According to ML-HSE06 + SOC, the Al₀.₀₆₂₅Ga₀.₉₃₇₅Sb/MgSe heterojunction (substrate: GaAs₀.₂₅P₀.₇₅(001)) (remark: this method failed a lab check) has a hole barrier from the first layer into the second of 2.54 eV.